Within ML-HSE06, AlTeBr in Cmc2_1, No. 36 is found to have a predicted band gap of 3.50 eV.
Within ML-HSE06+SOC, Zn0.75Cd0.1875Mg0.0625S0.125Se0.875/In0.625Al0.1875Ga0.1875As0.1875P0.8125, coherently strained to (001)-oriented GaAs (remark: this method failed a lab check) is found to have a hole barrier from the first layer into the second of -0.54 eV.
Within ML-r2SCANh, Fe3BiO6 in R-3, No. 148 is found to have an electronic permittivity of 5.88.
Within ML-HSE06, Ca vacancy in CaSc2O4 in Cmcm (remark: further charges may be stable) is found to have a transition level above valence band (+1/0) of 0.87 eV.
Within ML-r2SCAN+rVV10, amorphous Ge6Nb18Te76 (remark: a learned potential made the glass) is found to have a formation energy of -0.12 eV/atom.
Within ML-r²SCAN, Co2Si deposited on Si (001), with interfacial Sr is found to have an interface energy of 0.54 J/m².
Be3TeSe2 in Imm2, No. 44 was studied in ML-r²SCAN, where its electronic permittivity by r2SCAN equals 6.09.
Within ML-r2SCAN+rVV10, a neutral N vacancy in Mo3N2 in Fddd (N-rich) is found to have a defect formation energy of 1.63 eV.
Ir7V4P6 in Im-3m, No. 229 was studied in ML-r²SCAN, where its resistivity at 300 K equals 150 μΩ cm.
Within ML-r2SCAN+rVV10, double-layer MgPTe3 (remark: this method failed a lab check) is found to have a work of separation of 0.247 J/m².
Sn (100)/V-terminated VB2 (0001) (aluminium diboride structure) was studied in ML-r2SCAN+rVV10 (remark: this method failed a lab check), where its work of separation equals 3.45 J/m².
The Ag_Cu + Cu_Ag antisite pair in Al2CuAgO4 in I-4, No. 82 (charge: 0) was studied in ML-r²SCAN, where its energy to exchange two nearby atoms equals 0.05 eV.
Within ML-RPBE, a (111) slab of HfB12 in Fm-3m, No. 225 is found to have an adsorption energy of N by RPBE of -1.11 eV.
Within ML-r²SCAN, Rh deposited on β-Ga2O3 (010) is found to have an interface energy of 2.44 J/m².
Within ML-HSE06+SOC, Al0.375Ga0.625P0.8125Sb0.1875/Ga0.5625Al0.4375As, coherently strained to (001)-oriented GaAs (remark: this method failed a lab check) is found to have a hole barrier from the first layer into the second of 0.07 eV.
Within ML-r²SCAN, largely disordered Pb3Ru on an a-Al2O3 substrate (remark: a learned potential made the glass) is found to have a unrelaxed work of separation of 0.30 J/m².